{"compound": "triclinic MoTe (molybdenum telluride)", "space_group": "P-1", "system": "(001) facet", "method": "ML-r2SCAN meta-GGA", "work function [eV]": 4.6}
{"compound": "Ba2CaB2S3O3", "space_group": "P21", "method": "ML-r2SCAN meta-GGA", "electron band mass [m₀]": 1.0}
{"compound": "monoclinic intermetallic La8Mg4ZrSc4", "space_group": "C2/m", "method": "ML-r2SCAN meta-GGA", "modulus of rigidity [GPa]": 19}
{"compound": "orthorhombic CuMgMoO4 (copper magnesium molybdenum oxide)", "space_group": "Cmcm", "system": "lithium-for-magnesium substitution (Li_Mg)", "method": "ML-HSE06 hybrid DFT", "remark": "further charges may be stable", "donor level (+/0) above Ev [eV]": 0.3}